ML estimates for real and hypothetical materials:

We ran ML-r2SCAN on amorphous Si59B21N20 oxynitride with 61% N (remark: a learned potential made the glass) and found that its zero-frequency dielectric constant is 7.44.
When ordered TiNBr0.5I0.5 [Pmm2, no. 25] is calculated with ML-r2SCAN+rVV10, the estimated E_gap is 0.34 eV.
When a PtSi(011) contact to CaSc2O4(100) is calculated with ML-r2SCAN+rVV10 with HSE06 band edges (remark: this method failed a lab check), the n-type Schottky barrier is 1.85 eV.
We ran ML-HSE06 on BaLaNiRuO6 [I-4] and found that its estimated E_gap is 2.56 eV.
When the TaSi2/β-Ga2O3(100) metal-semiconductor junction is calculated with ML-r2SCAN with HSE06 band edges (remark: this method failed a lab check), the n-type Schottky barrier is 0.38 eV.
We ran ML-r2SCAN with HSE06 band edges on the Nb3Ga2/ZnSe(110) metal-semiconductor junction (remark: this method failed a lab check) and found that its n-type Schottky barrier is 0.80 eV.
We ran an ML model of a learned potential on Si0.53La0.38Ti0.09O1.81 glass and found that its mass per unit volume is 4.08 g cm⁻³.
We ran ML-r2SCAN on Sr4CaCr2O6S2 [P-4m2] and found that its valence-band hole effective mass is 5.9 m₀.
We ran ML-HSE06 on the (103) surface plane of ordered Ge0.125Si0.875C [P-4m2, no. 115] (from the bulk band edges) and found that its VBM depth below vacuum is 6.22 eV.
We ran ML-r2SCAN+rVV10 with HSE06 band edges on Al3Sc(111) in contact with Hf-terminated orthorhombic perovskite-structured SrHfO3(101) and found that its n-type Schottky barrier is 2.01 eV.
When the Cu_Pd–Pd_Cu double antisite in La2PdPtCu [P21/m, no. 11] (charge: 0) is calculated with ML-r2SCAN, the ΔE for site exchange of a nearby atom pair is 0.15 eV.
When the (100) surface of Cd2GeSiAs4 [I-4] is calculated with ML-r2SCAN+rVV10, the surface energy γ is 0.86 J/m².